ordered Mg0.25Zn0.75S in P-43m, no. 215, lithium interstitial by ML-HSE06 (remark: further charges may be stable) → transition level ε(+1/0) measured from the VBM 3.59 eV
Zn2OSe in P4_12_12, no. 92, zinc on the selenium site by ML-HSE06 (remark: further charges may be stable) → transition level ε(+1/0) measured from the VBM 1.63 eV
PdSi2O6 in C2/c, Cl on O's site by ML-r2SCAN with HSE06 band edges (remark: further charges may be stable) → transition level ε(+1/0) measured from the VBM 1.82 eV
Mn5TeS4 in I-4m2, In on Mn's site by ML-HSE06 (remark: further charges may be stable) → transition level ε(+1/0) measured from the VBM 1.31 eV
PbTiO3 in P4mm, no. 99, nitrogen at the oxygen position by ML-r2SCAN with HSE06 band edges (remark: further charges may be stable) → transition level ε(+1/0) measured from the VBM 0.52 eV
SrCN2 in R-3m, Si on N's site by ML-HSE06 (remark: further charges may be stable) → transition level ε(+1/0) measured from the VBM 1.89 eV
AgInHfS4 in Imma, no. 74, vacant sulfur site by ML-HSE06 (remark: further charges may be stable) → transition level ε(+1/0) measured from the VBM 1.38 eV
cubic Lu2O3, zirconium at the lutetium position by ML-r2SCAN with HSE06 band edges (remark: further charges may be stable) → transition level ε(+1/0) measured from the VBM 4.73 eV